{"compound": "4H-SiC(0001)/PdGa5 interface", "method": "ML-r²SCAN", "interface energy [J/m²]": 1.4}